ML estimates:

Calculations on Co2Bi (P4/nmm) with ML-r²SCAN+rVV10 yield a heat of formation with spin-orbit effects included of 0.16 eV/atom.
With ML-r²SCAN and HSE06, we obtain for CuO₂Sr (Cmcm, No. 63) a wavenumber of the most intense infrared band of 449 1/cm.
Calculations on CsCu₂Te₆Y₃ (C2/m, No. 12) with ML-r²SCAN shifted to the HSE06 gap yield a refractive index n (λ = 589 nm) of 3.47.
With ML-r²SCAN+SOC, we obtain for BaBi₂Te₄ (R3̄m, No. 166) a spin splitting Δ_CB of 0.0 meV.
With ML-r²SCAN, we obtain for Ba₄RhSn₁₂Zn₃ (Amm2, No. 38) a Poisson's ratio (μ) of 0.304.
Calculations on C₆H₁₆Cl₄CdN₂ (C2/c, No. 15) with ML-r²SCAN+rVV10 shifted to the HSE06 gap yield a lowest photon energy with direct absorption coefficient α_dir ≥ 10 μm⁻¹ of 6.13 eV.
With ML-r²SCAN, we obtain for CoKO₂ (P6₃/mmc, No. 194) an energy of cohesion of 4.29 eV/atom.
Calculations on glassy Ge₅₁Si₂₁Se₂₈ with ML-r²SCAN+rVV10 (remark: a learned potential made the glass) yield an average atomic coordination of 3.5.
Calculations on Ga5AgTe7Mo3Se7 (P-42m) with ML-r²SCAN yield an electron effective mass in the ab plane of 1.15 m0.
Calculations on CeInPd (P6₃/mmc, No. 194) with ML-r²SCAN yield an interband part of Im ε(ω) at a photon energy of 1 eV of 34.4.
Calculations on AsSb₂Se₃U₆ (C2/m, No. 12) with ML-r²SCAN yield a reflectance at a wavelength of 633 nm of 35.7 %.
With ML-r²SCAN, we obtain for AuZr15O32 (I-42m) a predicted min. direct gap (incl. SOC) of 1.15 eV.